Learned estimates of DFT results for materials that may not exist (not calculations)

We ran ML-r2SCAN on B7Co4Nb3 (space group Cmcm) and found that its electrical resistivity at 300 K is 35 μΩ cm.

When BeV4Fe3Sb12Au20 (space group P4/mmm) is calculated with ML-PBEsol, the electrical resistivity at 300 K is 59 μΩ cm.

When B12Hf10N7Ti4 (space group P4/mmm) is calculated with ML-PBEsol, the electrical resistivity at 300 K is 21 μΩ cm.

When NbNiPd2Rh2S2Y (space group P4/mmm) is calculated with ML-r2SCAN, the electrical resistivity at 300 K is 47 μΩ cm.

We ran ML-r2SCAN on ErNi2Sb2 (space group I4/mmm) and found that its electrical resistivity at 300 K is 30 μΩ cm.

We ran ML-r2SCAN on CoLa3Se5Tb2 (space group P-1) and found that its electrical resistivity at 300 K is 131 μΩ cm.

We ran ML-r2SCAN on B4Fe2MoNb (space group P2_1/m) and found that its electrical resistivity at 300 K is 34 μΩ cm.

We ran ML-r2SCAN on BaGa6La4Li2Sn (space group P4/mmm) and found that its electrical resistivity at 300 K is 67 μΩ cm.

When IrPPd (space group P-62m) is calculated with ML-r2SCAN, the electrical resistivity at 300 K is 45 μΩ cm.

We ran ML-PBEsol + spin-orbit coupling on HfNb2Zr (space group Cmm2) and found that its electrical resistivity at 300 K is 60 μΩ cm.

We ran ML-r2SCAN on In15Mg4PdYb4 (space group P-4) and found that its electrical resistivity at 300 K is 31 μΩ cm.

We ran ML-PBEsol on As2BaOs2 (space group I4/mmm) and found that its electrical resistivity at 300 K is 40 μΩ cm.

When SSc2Si (space group R-3m) is calculated with ML-r2SCAN, the electrical resistivity at 300 K is 23 μΩ cm.

We ran ML-r2SCAN on Dy6Ga3Sn7 (space group P-6) and found that its electrical resistivity at 300 K is 29 μΩ cm.

We ran ML-r2SCAN on Cu2Ge3Pd3RhSn (space group P-6m2) and found that its electrical resistivity at 300 K is 17 μΩ cm.

We ran ML-PBEsol on CrPTa (space group Pnma) and found that its electrical resistivity at 300 K is 64 μΩ cm.

We ran ML-r2SCAN on HoZn (space group Pm-3m) and found that its electrical resistivity at 300 K is 37 μΩ cm.

When P2Sb (space group I-43m) is calculated with ML-r2SCAN, the electrical resistivity at 300 K is 46 μΩ cm.

When GeN4PTa7 (space group R3m) is calculated with ML-PBEsol, the electrical resistivity at 300 K is 62 μΩ cm.

We ran ML-r2SCAN on GeRhTb (space group Pnma) and found that its electrical resistivity at 300 K is 54 μΩ cm.

We ran ML-PBEsol on Fr2Sc6Te9 (space group P-62m) and found that its electrical resistivity at 300 K is 75 μΩ cm.

When Ba3BiO (space group Pm-3m) is calculated with ML-PBEsol + spin-orbit coupling, the electrical resistivity at 300 K is 41 μΩ cm.

When B6Ir3Pt6Rh8Sm3 (space group Fmmm) is calculated with ML-r2SCAN, the electrical resistivity at 300 K is 42 μΩ cm.

When Ag6Sc2Zr (space group C2/m) is calculated with ML-r2SCAN, the electrical resistivity at 300 K is 30 μΩ cm.